Machine-learning estimates for possibly hypothetical materials

With ML-r2SCAN with HSE06 band edges, we obtain for VGe2 on GaSb(001) (remark: this method failed a lab check) an E<sub>c</sub> − E<sub>F</sub> at the interface of 0.4 eV. With ML-r2SCAN with HSE06 band edges, we obtain for AgZn deposited on InGaP<sub>2</sub>(001) (remark: this method failed a lab check) an E<sub>c</sub> − E<sub>F</sub> at the interface of 1.0 eV. Calculations on Re<sub>3</sub>B deposited on In<sub>2</sub>AsP(110) with ML-r2SCAN with HSE06 band edges (remark: this method failed a lab check) yield an E<sub>c</sub> − E<sub>F</sub> at the interface of -0.2 eV. With ML-r2SCAN with HSE06 band edges, we obtain for Ti<sub>3</sub>SiC<sub>2</sub> deposited on AlP(110) (remark: this method failed a lab check) an E<sub>c</sub> − E<sub>F</sub> at the interface of 0.5 eV. Calculations on Hf4CuSi4 on InAs(001) with ML-r2SCAN with HSE06 band edges (remark: this method failed a lab check) yield an E<sub>c</sub> − E<sub>F</sub> at the interface of -0.4 eV. Calculations on YRh<sub>2</sub> deposited on Ge(110) with ML-r2SCAN with HSE06 band edges (remark: this method failed a lab check) yield an E<sub>c</sub> − E<sub>F</sub> at the interface of 0.5 eV. Calculations on LaPt<sub>2</sub> deposited on F-terminated diamond(001) with ML-r2SCAN with HSE06 band edges (remark: this method failed a lab check) yield an E<sub>c</sub> − E<sub>F</sub> at the interface of 0.5 eV. Calculations on ZrNi<sub>2</sub>Ga deposited on GaSb(110) with ML-r2SCAN with HSE06 band edges (remark: this method failed a lab check) yield an E<sub>c</sub> − E<sub>F</sub> at the interface of 0.2 eV. With ML-r2SCAN with HSE06 band edges, we obtain for NbCr<sub>2</sub> deposited on SiGe(001) (remark: this method failed a lab check) an E<sub>c</sub> − E<sub>F</sub> at the interface of 0.6 eV. With ML-r2SCAN with HSE06 band edges, we obtain for TiTe deposited on SiGe(110) (remark: this method failed a lab check) an E<sub>c</sub> − E<sub>F</sub> at the interface of 0.6 eV. Calculations on ScAs deposited on Si(001), with interfacial As with ML-r2SCAN with HSE06 band edges (remark: this method failed a lab check) yield an E<sub>c</sub> − E<sub>F</sub> at the interface of 0.2 eV. With ML-r2SCAN with HSE06 band edges, we obtain for NbAl<sub>3</sub> deposited on Si(110) (remark: this method failed a lab check) an E<sub>c</sub> − E<sub>F</sub> at the interface of 0.4 eV. With ML-r2SCAN with HSE06 band edges, we obtain for Ti<sub>5</sub>Si<sub>3</sub> deposited on N-terminated diamond(001) (remark: this method failed a lab check) an E<sub>c</sub> − E<sub>F</sub> at the interface of 3.4 eV. Calculations on ScNi<sub>2</sub> deposited on Si(111) with ML-r2SCAN with HSE06 band edges (remark: this method failed a lab check) yield an E<sub>c</sub> − E<sub>F</sub> at the interface of 0.4 eV. With ML-r2SCAN with HSE06 band edges, we obtain for Ti<sub>2</sub>N deposited on InAlP<sub>2</sub>(001) (remark: this method failed a lab check) an E<sub>c</sub> − E<sub>F</sub> at the interface of 1.1 eV. Calculations on MgY deposited on AlN(10-10) with ML-r2SCAN with HSE06 band edges (remark: this method failed a lab check) yield an E<sub>c</sub> − E<sub>F</sub> at the interface of 2.5 eV. With ML-r2SCAN with HSE06 band edges, we obtain for V<sub>3</sub>Sn deposited on GaN(000-1) (remark: this method failed a lab check) an E<sub>c</sub> − E<sub>F</sub> at the interface of 0.8 eV. Calculations on ScCu<sub>2</sub>Ga deposited on BeTe(110) with ML-r2SCAN with HSE06 band edges (remark: this method failed a lab check) yield an E<sub>c</sub> − E<sub>F</sub> at the interface of 1.5 eV. With ML-r2SCAN with HSE06 band edges, we obtain for YPt<sub>2</sub> deposited on AlGaN<sub>2</sub>(10-10) (remark: this method failed a lab check) an E<sub>c</sub> − E<sub>F</sub> at the interface of 2.4 eV. With ML-r2SCAN with HSE06 band edges, we obtain for V<sub>3</sub>Ir deposited on InAlAs<sub>2</sub>(001) (remark: this method failed a lab check) an E<sub>c</sub> − E<sub>F</sub> at the interface of 0.6 eV. Calculations on Re<sub>2</sub>P deposited on AlN(0001) with ML-r2SCAN with HSE06 band edges (remark: this method failed a lab check) yield an E<sub>c</sub> − E<sub>F</sub> at the interface of 2.3 eV. With ML-r2SCAN with HSE06 band edges, we obtain for Rh<sub>2</sub>Sn deposited on SiGe(001) (remark: this method failed a lab check) an E<sub>c</sub> − E<sub>F</sub> at the interface of 0.8 eV. With ML-r2SCAN with HSE06 band edges, we obtain for MoPt<sub>2</sub>Si<sub>3</sub> deposited on 4H-SiC(0001) (remark: this method failed a lab check) an E<sub>c</sub> − E<sub>F</sub> at the interface of 1.7 eV. Calculations on WC deposited on Si(110) with ML-r2SCAN with HSE06 band edges (remark: this method failed a lab check) yield an E<sub>c</sub> − E<sub>F</sub> at the interface of 0.4 eV.